Crystal, Theory, Remark, Young's modulus [GPa]
amorphous Fe51P23Si11Co15, ML-r2SCAN meta-GGA, a learned potential made the glass; the modulus is about 15% above a fully relaxed glass's, 163